{"formula": "Ca(001) on a RuSi(110) substrate", "xc": "ML-r²SCAN+rVV10", "remark": "this method failed a lab check", "work of separation [J m⁻²]": 2.18}
{"formula": "Ni(111) on a Co-terminated CoSi(111) substrate", "xc": "ML-r²SCAN+rVV10", "remark": "this method failed a lab check", "work of separation [J m⁻²]": 3.94}